Surrogate-model predictions

- PtCoO2(01-12) covered by Cu2GeTe3(010): estimated r2SCAN+rVV10 work of separation W_sep 1.2 J/m2
- Sr2NI(0001) covered by AlNbO4(001): estimated r2SCAN+rVV10 work of separation W_sep 0.2 J/m2
- Si(110) covered by Ag2BaS2(0001): estimated r2SCAN+rVV10 work of separation W_sep 1.2 J/m2
- Pd(111) on an aluminium diboride-type MgB2(10−11) substrate: estimated r2SCAN+rVV10 (remark: this method has passed no lab check, and failed one on pairs that react) work of separation W_sep 3.8 J/m2
- Cu2ZnGeSe4(001) covered by SnSe(010) (Cmcm): estimated r2SCAN+rVV10 work of separation W_sep 0.5 J/m2
- Pt2Si(112) covered by YbPd(110): estimated r2SCAN+rVV10 work of separation W_sep 2.9 J/m2
- cubic CdS(100) covered by LaCuOSe(102): estimated r2SCAN+rVV10 work of separation W_sep 0.9 J/m2
- Ta2Ni(110) covered by CrB(021): estimated r2SCAN+rVV10 work of separation W_sep 7.1 J/m2
- ZnCr2O4(110) covered by Mg2GeO4(110): estimated r2SCAN+rVV10 work of separation W_sep 4.2 J/m2
- VIr3(110) covered by Cr3C(011): estimated r2SCAN+rVV10 work of separation W_sep 5.8 J/m2
- LiO(11-20) covered by ZrIr3(110): estimated r2SCAN+rVV10 (remark: this method failed a lab check: work of separation) work of separation W_sep 4.7 J/m2
- ZnCN2(110) covered by hexagonal Co(0001): estimated r2SCAN+rVV10 (remark: this method failed a lab check: work of separation) work of separation W_sep 1 J/m2
- R3m BaTiO3(11-20) on I4/mmm Bi2O2Se(103): estimated r2SCAN+rVV10 work of separation W_sep 1 J/m2
- Cu2ZnSnS4(001) covered by Cu2WS4(001): estimated r2SCAN+rVV10 work of separation W_sep 0.5 J/m2
- TiIr3(100) covered by Nb5N6(10-10): estimated r2SCAN+rVV10 work of separation W_sep 4.7 J/m2
- Na2PtO2(010) covered by Ta3B2(100): estimated r2SCAN+rVV10 (remark: this method failed a lab check: work of separation) work of separation W_sep 2 J/m2
- Ti3AlN(100) covered by Ta(110): estimated r2SCAN+rVV10 work of separation W_sep 3.8 J/m2
- Zr(0001) on a β-YF3-type YF3(001) substrate: estimated r2SCAN+rVV10 (remark: this method failed a lab check: a work of adhesion's change between two substrates) work of separation W_sep 1.4 J/m2
- Rh2O3(010) covered by Ru(0001): estimated r2SCAN+rVV10 (remark: this method failed a lab check: work of separation) work of separation W_sep 3.6 J/m2
- P-3m1 Ag2F(10-10) on Fd-3m CoCr2O4(100): estimated r2SCAN+rVV10 (remark: this method failed a lab check: work of separation) work of separation W_sep 1.9 J/m2
- P63/mmc Ta2AlC(0001) on P63mc GaN(0001)B: estimated r2SCAN+rVV10 (remark: this method failed a lab check: work of separation) work of separation W_sep 4.3 J/m2
- TaN(10-10) (P-62m) covered by NbP(103): estimated r2SCAN+rVV10 work of separation W_sep 3.1 J/m2
- TiTe2(0001) covered by TiSi2(111) (Fddd): estimated r2SCAN+rVV10 work of separation W_sep 0.5 J/m2
- YB2(10-11) covered by Mg(0001): estimated r2SCAN+rVV10 work of separation W_sep 1.5 J/m2
- P63/mmc VP(10-10) on Pm-3m SrTl(100): estimated r2SCAN+rVV10 work of separation W_sep 1.7 J/m2
- YGe3(001) covered by PtIn2(111): estimated r2SCAN+rVV10 work of separation W_sep 1.4 J/m2
- Fm-3m NdSe(100) on Cmcm InI(010): estimated r2SCAN+rVV10 (remark: this method failed a lab check: work of separation) work of separation W_sep 0.8 J/m2
- Fm-3m Pb(100) on Cmcm ZrSi2(010): estimated r2SCAN+rVV10 work of separation W_sep 1.9 J/m2
- NaErS2(0001) covered by Sn(101): estimated r2SCAN+rVV10 (remark: this method failed a lab check: work of separation) work of separation W_sep 0.5 J/m2
- Ta6S(10-1) covered by PdCu3(100): estimated r2SCAN+rVV10 work of separation W_sep 3.7 J/m2
- RbTmO2(0001) covered by CuS(0001): estimated r2SCAN+rVV10 (remark: this method failed a lab check: work of separation) work of separation W_sep 0.6 J/m2
- MgBe2N2(0001) covered by Pt3Ge2(100): estimated r2SCAN+rVV10 (remark: this method failed a lab check: work of separation) work of separation W_sep 1.3 J/m2